Estimates, from a fitted model

Columns: ML-estimated fundamental band gap [electronvolts]; ML-estimated polycrystalline Young's modulus [GPa]; ML-estimated rigidity modulus [gigapascals]
Tb(AgSe)3 1.08 51 20
Pb3MgNb1.56Ta0.44O9 3.50 140 54
La2CuSbS5 1.69 80 33
LuAs0.9P0.1O4 5.81 170 64
CuAs0.06Sc0.94S2 1.81 90 36
Eu2Cd4I3 (Pa-3, No. 205) 1.87 35 13
K3FeAu6C6 (P21/c, No. 14) 1.96 50 19
Ba2LaBiSe5 1.61 56 22
Cs4CdSb2Br12 2.47 21 8
Tl0.98Ag0.02CuS 0.95 40 16
La8Na2Se13 (P21/m, No. 11) 2.07 73 29
Al11.28Mg0.72ZrO20 7.28 310 120
BaZnS2O8 7.01 75 31
BaCrS2 1.44 63 24
GeS0.06Se0.94 1.21 47 20
SeCoGaO5 (P-1, No. 2) 3.35 80 33
Sb2FeO2F14 3.10 26 11
Al2GeO4.9Te0.1 5.88 230 90
AlGe0.95Si0.05Te3 1.17 40 16
Si0.25Ge0.75O2 5.74 90 36
BaCsAsS3.8O0.2 2.86 23 9
Fe(BrO3)3 (P63, No. 173) 2.42 44 17
Pr6Hg3Pb2S14 2.04 70 27
Ba0.85Pb0.15SF 2.31 56 22
PbBr1.95Cl0.05 3.77 20 7.7
KAgGeSe3 1.90 27 11
Zn2MoSO7 4.35 55 21
Cs3Bi3Pd2Se10 0.91 25 10
La1.9Sm0.1CoGaO6 1.80 190 77
MgCoSe 0.91 110 42
Ce0.6Nd0.4TmS3 1.36 90 36
Cs2AgBi0.04Sb0.96Br6 (Fm-3m, No. 225) 2.14 23 9